Neural-network predictions for real and hypothetical materials (not calculations).

In0.5Ga0.5Sb/In0.875Al0.125As, pseudomorphic on GaAs(001) was studied in ML-HSE06 with spin–orbit coupling (remark: this method failed a lab check), where its electron barrier from the first layer into the second equals -0.27 eV. Within ML-HSE06 with spin–orbit coupling, Al0.6875Ga0.3125As0.5625Sb0.4375/MgS0.25Se0.6875Te0.0625, pseudomorphic on ZnSe(001) (remark: this method failed a lab check) is found to have an electron barrier from the first layer into the second of -0.02 eV. Within ML-HSE06 with spin–orbit coupling, ZnS0.125Se0.875/In0.5Al0.5P, pseudomorphic on GaAs(001) (remark: this method failed a lab check) is found to have an electron barrier from the first layer into the second of 0.08 eV. AlSb/In0.375Al0.5625Ga0.0625As, pseudomorphic on In0.625Al0.375As(001) was studied in ML-HSE06 with spin–orbit coupling (remark: this method failed a lab check), where its electron barrier from the first layer into the second equals -0.40 eV.